Output of a DFT surrogate for possibly hypothetical materials (not calculations)

Task: estimate the ML-r2SCAN+rVV10 with HSE06 band edges result for monolayer SnSe on TaSe2 (remark: this method failed a lab check).
Answer: electron Schottky barrier 1.57 eV

Task: estimate the ML-HSE06 result for As₈P₁₂S₂₅ (Ama2, #40).
Answer: predicted bandgap energy 2.89 eV

Task: estimate the ML model of a dielectric-dependent hybrid with spin–orbit coupling result for calcium zirconate/PbTi₀.₂₅Hf₀.₇₅O₃ grown on YInO₃(001) (remark: this method failed a lab check).
Answer: conduction-band edge of PbHf₀.₇₅Ti₀.₂₅O₃ above that of CaZrO₃ -1.63 eV

Q: What does ML-r2SCAN+rVV10 give for MgGa₂Te₄ (I4̄2m, #121)?
A: The average electron effective mass is 0.204 m0.

Task: estimate the ML-r2SCAN+rVV10 result for amorphous Zn57Sb8Se19Te16 (remark: a learned potential made the glass).
Answer: ΔE_f -0.39 eV/atom

Task: estimate the ML-r2SCAN+rVV10 with HSE06 band edges result for the Ba₂Nb₅O₉(001)/Ba₂NF(101̄4) interface (remark: this method failed a lab check).
Answer: electron Schottky barrier 0.28 eV

Q: What does ML-r2SCAN give for Sc₂Pt₃Co (Cmc2₁, #36)?
A: The Drude plasma frequency is 2.61 eV.

Q: What does an ML model of the study of adsorption in HSE06+D4 (starting from r2SCAN+rVV10's structures) give for a (101̄4)-oriented surface of LaTaC₂ (R3̄m, #166)?
A: The CO adsorption energy (HSE06+D4) is -1.76 eV.

Task: estimate the ML-DD-r2SCANH with spin-orbit coupling result for CsSc₇Ti₂O₁₅ (Cm, #8).
Answer: predicted bandgap energy 5.97 eV

Q: What does ML-r2SCAN+rVV10 give for AgLuI₄ (Pbcn, #60)?
A: The G-modulus is 7.8 GPa.

Task: estimate the ML-r2SCAN result for K₂Li₁₂Ta₃AuO₁₆ (R3̄m, #166).
Answer: hole effective mass 3.01 m0

Task: estimate the ML-r2SCAN0 result for Co₂B₆PdS₁₂ (I4̄2d, #122) (remark: without LO-TO splitting).
Answer: ω_max(Γ) 804 cm⁻¹

Q: What does ML-r2SCAN give for LaBS3 (Pna21)?
A: The bulk elastic modulus is 55 GPa.

Task: estimate the ML-r2SCAN result for a-La–Lu–O (31.6 at.% La, 8.4 at.% Lu and 60 at.% O) (remark: a learned potential made the glass).
Answer: total dielectric constant (electronic + ionic) 24.0

Task: estimate the ML-r2SCAN+rVV10 with HSE06 band edges result for Li on Hg's site in MgHg2Se3 (Imm2) (remark: further charges may be stable).
Answer: acceptor ionization energy (-/0) 0.02 eV

Task: estimate the ML-r2SCAN result for amorphous Ta41Cu44W15 (remark: a learned potential made the glass).
Answer: ΔE_f 0.23 eV/atom

Q: What does ML-r2SCAN+rVV10 give for bilayer LaBr₂ (remark: this method failed a lab check)?
A: The work of adhesion (W_ad) is 0.201 J/m².

Q: What does ML-r2SCAN+rVV10 give for amorphous Ti62Ba33Al5 oxide (remark: a learned potential made the glass)?
A: The volumetric mass density is 4.43 g cm⁻³.

Task: estimate the ML-r2SCAN+rVV10 result for a (101̄0)-oriented surface of Sc₂NaTe (P6₃/mmc, #194).
Answer: E_vac − E_F 3.16 eV

Task: estimate the ML-r2SCAN+rVV10 with HSE06 band edges result for the Cd_Se defect in ordered Mg₀.₂₅Cd₀.₇₅Se (P4̄3m, #215) (in the growth that favours it most) (remark: further charges may be stable).
Answer: midgap formation energy 1.65 eV

Q: What does ML-HSE06 with spin–orbit coupling give for In₀.₂₅Al₀.₇₅As₀.₆₈₇₅P₀.₃₁₂₅/Ga₀.₁₂₅Al₀.₈₇₅As grown on GaAs(001) (remark: this method failed a lab check)?
A: The conduction-band edge of Al₀.₈₇₅Ga₀.₁₂₅As above that of In₀.₂₅Al₀.₇₅As₀.₆₈₇₅P₀.₃₁₂₅ is 0.04 eV.

Q: What does ML-vdW-DF3-opt2 give for a (010)-oriented surface of Nd₂BMo (C2/m, #12)?
A: The E_vac − E_F is 2.98 eV.

Task: estimate the ML-r2SCAN+rVV10 with HSE06 band edges result for the osmium(0001)/magnesium aluminate (001) interface.
Answer: electron Schottky barrier 3.67 eV

Q: What does ML-r2SCAN+U give for a pair of Y_Mo and Mo_Y antisite defects in Y₇Mo₇O₃₀ (R3̄, #148) (charge: 0)?
A: The defect formation energy E_form of a closely spaced antisite pair is 2.59 eV.

Q: What does ML-r2SCAN with HSE06 band edges give for the V_O defect in BaSr₂CaSi₃O₁₀ (P2₁/m, #11) (remark: further charges may be stable)?
A: The transition level ε(0/+) measured from the VBM is 3.30 eV.

Q: What does ML-HSE06 give for a (0001)-oriented surface of BaAl₂Si₂O₈ (P3̄, #147) (from the bulk band edges)?
A: The ionization potential is 6.13 eV.

Q: What does ML-r2SCAN give for a neutral In vacancy in Ga3InP4 (I-42m) (In-rich)?
A: The ΔE_f is 4.58 eV.

Task: estimate the ML-r2SCAN result for a pair of Ag_Te and Te_Ag antisite defects in Ag₂V₃TeSe₆ (Pm, #6) (charge: 0).
Answer: defect formation energy E_form of a closely spaced antisite pair 1.16 eV

Q: What does ML-r2SCAN give for a ScSn₂/aluminum nitride (0001) Schottky contact?
A: The interface energy is 1.30 J/m².

Task: estimate the ML-r2SCAN result for a (112̄2)-oriented surface of Ni₅CuPb₃ (P6₃/mcm, #193).
Answer: surface energy 0.84 J/m²

Q: What does ML-HSE06 give for Sr₂V₂SiN₃ (P3̄m1, #164)?
A: The predicted bandgap energy is 0.00 eV.

Task: estimate the ML-r2SCAN+rVV10 with HSE06 band edges result for a Cu₂CdSiTe₄(001)/tellurium trioxide (011̄2) heterostructure.
Answer: valence-band edge of Cu₂CdSiTe₄ above that of TeO₃ 2.71 eV